ML estimates (not first-principles results):

When the (105) surface plane of Zn2CuMg in I4/mmm is calculated with ML-r2SCAN+rVV10, the surface energy is 1.13 J/m². When the (100) surface plane of Ni2PdSn in Fm-3m is calculated with ML-r²SCAN, the surface energy is 1.76 J/m². We ran ML-r2SCAN+rVV10 on the (001) surface plane of Pa3PtO7 in C2221 and found that its surface energy is 1.22 J/m². We ran ML-r2SCAN+rVV10 on the (010) surface plane of K4CdO3 in Cc and found that its surface energy is 0.48 J/m². When the (114) surface plane of Ba2RuO5 in I4mm is calculated with ML-r²SCAN, the surface energy is 0.44 J/m². We ran ML-r²SCAN on the (112) surface of BeInAl2SiN5 in Cc and found that its surface energy is 2.16 J/m². When the (10-11) surface of Ru4Te7S in R3 is calculated with ML-r²SCAN, the surface energy is 0.97 J/m². When the (110) surface plane of Ta2Sb6Mo5O35 in C2/m is calculated with ML-r²SCAN, the surface energy is 0.87 J/m². We ran ML-r²SCAN on the (110) surface plane of BaCaZrSnO6 in F-43m and found that its surface energy is 1.37 J/m². When the (120) surface plane of Ca5Al2Sb6 in Pbam is calculated with ML-r2SCAN+rVV10, the surface energy is 0.73 J/m². We ran ML-r²SCAN on the (11-20) surface plane of Lu8Sc12Te7S21 in R-3c and found that its surface energy is 0.70 J/m². When the (11-20) surface plane of Mo6Fe7 in R-3m is calculated with ML-r²SCAN, the surface energy is 2.80 J/m².